Output of a DFT surrogate for materials that may not exist

ML-r2SCAN+rVV10 predicts that amorphous As31Ga69 (remark: a learned potential made the glass) has an E_form of -0.1 eV/atom.
ML-r2SCAN+rVV10 gives F-43m ErNiSb(110) deposited on Fddd Sc2Se3(001) (remark: this method failed a lab check) a work of separation of 1.2 J/m².